These calculated values have been blurred a little, so none is exact

monoclinic HfO2, nitrogen on the oxygen site complexed with barium on the hafnium site; approximate hybrid DFT (HSE06) (remark: the host may rearrange around Ba_Hf–N_O(+3); the host may rearrange around Ba_Hf(0); the host may rearrange around N_O(+3)); binding energy of the complex ((Ba_Hf-N_O)^{•••} formed from Ba_Hf^{×} + N_O^{•••}, > 0 is attractive): 3.13 eV